compound, theory, remark, ΔEc (second layer relative to the first layer) [eV]
junction between GaAs0.875P0.125 and Cd0.1875Mg0.8125S on a (001) GaAs substrate, ML-HSE06 with spin–orbit coupling, this method failed a lab check, 0.18
junction between In0.5625Al0.1875Ga0.25As and AlAs on a (001) Al0.25Ga0.75As substrate, ML-HSE06 with spin–orbit coupling, this method failed a lab check, 0.37
junction between In0.8125Al0.1875As and In0.625Al0.125Ga0.25As on a (001) InP substrate, ML-HSE06 with spin–orbit coupling, this method failed a lab check, -0.03
junction between InSb and AlAs0.3125Sb0.6875 on a (110) InP substrate, ML-HSE06 with spin–orbit coupling, this method failed a lab check, 0.53
junction between InAs0.5625P0.4375 and GaAs0.375Sb0.625 on a (001) InP substrate, ML-HSE06 with spin–orbit coupling, this method failed a lab check, 0.48
junction between In0.875Ga0.125As0.5Sb0.5 and In0.75Al0.25P on a (001) GaSb substrate, ML-HSE06 with spin–orbit coupling, this method failed a lab check, 0.43
junction between Si0.03125Ge0.96875 and InAs0.625P0.375 on a (110) GaAs substrate, ML-HSE06 with spin–orbit coupling, this method failed a lab check, -0.31
In0.1875Al0.8125As/Al0.5625Ga0.4375Sb on InAs0.25P0.75(001), ML-HSE06 with spin–orbit coupling, this method failed a lab check, 0.26
junction between In0.0625Al0.75Ga0.1875As and In0.25Ga0.75As0.75P0.25 on a (001) GaP substrate, ML-HSE06 with spin–orbit coupling, this method failed a lab check, 0.15
junction between Al0.1875Ga0.8125As and Hg0.375Zn0.625S on a (001) GaAs0.5625P0.4375 substrate, ML-HSE06 with spin–orbit coupling, this method failed a lab check, -0.79
In0.4375Al0.5625As0.75P0.25/In0.5Ga0.5As0.1875P0.8125 on In0.4375Al0.5625As0.75P0.25(110), ML-HSE06 with spin–orbit coupling, this method failed a lab check, -0.39
junction between In0.375Ga0.625As0.5P0.5 and In0.5625Al0.4375P on a (110) InP substrate, ML-HSE06 with spin–orbit coupling, this method failed a lab check, 0.54
junction between In0.625Al0.1875Ga0.1875As and Al0.625Ga0.375As0.4375Sb0.5625 on a (001) InP substrate, ML-HSE06 with spin–orbit coupling, this method failed a lab check, 0.92
Al0.375Ga0.625As/MgS on GaAs(001), ML-HSE06 with spin–orbit coupling, this method failed a lab check, 0.14
junction between Si0.125Ge0.875 and Hg0.5Zn0.5S0.3125Se0.6875 on a (110) InP substrate, ML-HSE06 with spin–orbit coupling, this method failed a lab check, -0.27
In0.8125Al0.1875As/In0.8125Al0.125Ga0.0625As on InP(001), ML-HSE06 with spin–orbit coupling, this method failed a lab check, -0.09
junction between InSb and Zn0.4375Cd0.5625Te on a (001) CdTe substrate, ML-HSE06 with spin–orbit coupling, this method failed a lab check, 0.57
Si/In0.3125Al0.6875P on GaAs(110), ML-HSE06 with spin–orbit coupling, this method failed a lab check, 0.40
junction between In0.0625Ga0.9375P and GaP on a (001) GaAs substrate, ML-HSE06 with spin–orbit coupling, this method failed a lab check, -0.05
junction between Hg0.375Zn0.5Cd0.125Te and Cd0.75Mg0.25Te on a (001) CdTe substrate, ML-HSE06 with spin–orbit coupling, this method failed a lab check, 0.53
junction between Al0.8125Ga0.1875As0.9375P0.0625 and In0.3125Al0.6875As on a (001) In0.1875Ga0.8125As substrate, ML-HSE06 with spin–orbit coupling, this method failed a lab check, 0.15
GaAs/In0.875Al0.125As on InP(001), ML-HSE06 with spin–orbit coupling, this method failed a lab check, -0.21
junction between InAs and Al0.9375Ga0.0625Sb on a (001) InP substrate, ML-HSE06 with spin–orbit coupling, this method failed a lab check, 1.05
Al0.0625Ga0.9375As0.5Sb0.5/In0.3125Ga0.6875Sb on InP(001), ML-HSE06 with spin–orbit coupling, this method failed a lab check, 0.14
junction between In0.625Ga0.375As0.8125P0.1875 and In0.8125Ga0.1875As0.25P0.75 on a (001) InP substrate, ML-HSE06 with spin–orbit coupling, this method failed a lab check, 0.21
junction between ZnSe0.5625Te0.4375 and Al0.625Ga0.375As0.25P0.75 on a (001) AlAs0.875P0.125 substrate, ML-HSE06 with spin–orbit coupling, this method failed a lab check, -0.33
junction between ZnSe and AlAs0.8125Sb0.1875 on a (001) InP substrate, ML-HSE06 with spin–orbit coupling, this method failed a lab check, 0.24
junction between InAs0.875Sb0.125 and Al0.25Ga0.75As0.3125Sb0.6875 on a (001) InAs substrate, ML-HSE06 with spin–orbit coupling, this method failed a lab check, 0.79
junction between In0.4375Ga0.5625As0.5625P0.4375 and In0.1875Al0.1875Ga0.625As on a (001) GaAs substrate, ML-HSE06 with spin–orbit coupling, this method failed a lab check, 0.11
junction between GaP0.5625Sb0.4375 and ZnS0.375Se0.625 on a (110) Sn substrate, ML-HSE06 with spin–orbit coupling, this method failed a lab check, -0.15
junction between In0.5Al0.5P and MgSe on a (001) Si0.5Ge0.5 substrate, ML-HSE06 with spin–orbit coupling, this method failed a lab check, 0.20
In0.125Al0.4375Ga0.4375Sb/In0.125Ga0.875Sb on In0.625Ga0.375P(001), ML-HSE06 with spin–orbit coupling, this method failed a lab check, 0.00